Calculated results with some random noise added

hcp Ru, migration of the Mg_Ru–v_Ru pair by approximate r2SCAN => migration barrier for 3D percolation 2.15 eV
zinc-blende AlAs, iron hopping between interstitial positions, 1+ charge state, unpaired electrons: 3 by approximate r2SCAN => migration barrier for 3D percolation 0.12 eV
α-quartz SiO2, fluorine hopping between interstitial positions, 1- charge state by approximate r2SCAN => migration barrier height along [0 0 1] 0.09 eV
ordered zinc-blende SiGe, zinc hopping between interstitial positions, 2+ charge state by approximate HSE06 => migration barrier for 3D percolation 0.48 eV
zinc-blende InP, copper hopping between interstitial positions, 1+ charge state by approximate HSE06 => migration barrier for 3D percolation 0.81 eV
monoclinic ZrO2, potassium hopping between interstitial positions, 1+ charge state by approximate HSE06 => migration barrier height along [0 1 0] 1.66 eV
zinc-blende BAs, iron hopping between interstitial positions, neutral charge state, unpaired electrons: 2 by approximate r2SCAN => migration barrier for 3D percolation 2.05 eV
zinc-blende ZnTe, hydrogen hopping between interstitial positions, 1- charge state by approximate HSE06 => migration barrier for 3D percolation 0.4 eV
MgO in Fm-3m, Al migration by the interstitial mechanism, rock-salt, charge +3 by approximate r2SCAN => migration barrier for 3D percolation 1.02 eV
HfO2 in Pca21, Ca migration by the interstitial mechanism, polar orthorhombic, charge +2 by approximate r2SCAN (remark: r2SCAN's barrier changed by +0.47 eV from the smaller supercell to the larger, so it may not be converged in the cell's size) => migration barrier height along [0 0 1] 2.07 eV
corundum Al2O3, cobalt hopping between interstitial positions, 1+ charge state, unpaired electrons: 2 by approximate HSE06 => migration barrier in the (0 0 1) plane 3.13 eV
bixbyite Y2O3, migration of the F_O–v_O pair, 1+ charge state by approximate r2SCAN => migration barrier for 3D percolation 1.95 eV